{"formula": "InSb₀.₁₂₅P₀.₈₇₅/aluminum antimonide heterojunction (substrate: GaSb(001))", "xc": "ML-HSE06+SOC", "estimated Eg(InP₀.₈₇₅Sb₀.₁₂₅) [eV]": 0.64}
{"formula": "In₄Rh₅Sn", "sg": "P4/mmm", "xc": "ML-r2SCAN meta-GGA", "smallest principal value of unscreened ħω_p [eV]": 4.21}
{"formula": "ZrOs–silicon(110) interface, with Hf segregated at the interface", "xc": "ML-r2SCAN with HSE06 band edges", "remark": "this method failed a lab check", "hole barrier height [eV]": 0.76}
{"formula": "AsInSZn", "sg": "R3m", "case": "S-on-As antisite defect (SAs)", "xc": "ML-HSE06 hybrid DFT", "remark": "further charges may be stable", "E_CBM - E(0/+) [eV]": 0.01}
{"formula": "AlSn₅Ti₄", "sg": "P4/mmm", "xc": "ML-r2SCAN meta-GGA", "interband imaginary permittivity ε″ at 5 eV": 13.2}
{"formula": "Cs₃F₁₂N₂NbO₃", "sg": "P2₁/c", "xc": "ML-r2SCAN+rVV10", "cohesion energy calculated with SO coupling [eV atom⁻¹]": 4.17}
{"formula": "Sn₂VZn₈", "sg": "Immm", "xc": "ML-r2SCAN meta-GGA", "largest principal value of ωp [eV]": 4.31}
{"formula": "CuInSiSe4", "sg": "I-4", "xc": "ML-r2SCAN+rVV10 and r2SCAN", "maximum longitudinal piezoelectric coefficient e33* [C/m2]": 0.23}
{"formula": "K2BaNiSb2", "sg": "P-1", "xc": "ML-r2SCAN+SOC", "VB spin splitting [meV]": 0.00}
{"formula": "InPt₂Sc₂", "sg": "P4/mbm", "xc": "ML-r2SCAN meta-GGA", "energy width ΔE of the hyperbolic window [eV]": 0.000}
{"formula": "Ca₃P₂Rh₅", "sg": "P4/mbm", "xc": "ML-r2SCAN meta-GGA", "Re εr at 633 nm wavelength": -3.6}
{"formula": "I41/amd Mo2N(001) on F-43m GaP(110)", "xc": "ML-r2SCAN+rVV10 with HSE06 band edges", "remark": "this method failed a lab check", "hole barrier height [eV]": 0.85}
{"formula": "cobalt monosilicide (111)/yttrium scandate (110)", "xc": "ML-r2SCAN+rVV10", "minimum atom–atom distance between film and substrate [Å]": 1.68}
{"formula": "Ca₂Li₃", "sg": "R-3m", "xc": "ML-r2SCAN meta-GGA", "shear wave velocity [km/s]": 2.37}
{"formula": "CdCu₂S₄Si", "sg": "I-42m", "case": "evaluated at temperature T = 300 K", "xc": "ML-r2SCAN meta-GGA", "heat-capacity-weighted relative anharmonic linewidth (% of phonon frequency)": 3.04}
{"formula": "CsN₃Zr₂", "sg": "R-3m", "xc": "ML-r2SCAN meta-GGA", "Young's modulus (Y) [GPa]": 181}